# Predictions of a model fitted to DFT for real and hypothetical materials (not simulated directly)

## YTaRh2 (P4/mmm)
ML-r2SCAN meta-GGA results
cohesive energy E_c including the spin-orbit interaction: 6.14 eV per atom

## Li8Mg3Sc2Zn2Au4 (Immm)
ML-r2SCAN meta-GGA results
cohesive energy E_c including the spin-orbit interaction: 2.67 eV per atom

## Hf3AlO (Imma)
ML-r2SCAN meta-GGA results
cohesive energy E_c including the spin-orbit interaction: 6.16 eV per atom

## monoclinic ordered BaPaCd₀.₅Hg₀.₅Cl₆ (Cm)
ML-r2SCAN+rVV10 results
cohesive energy E_c including the spin-orbit interaction: 4.06 eV per atom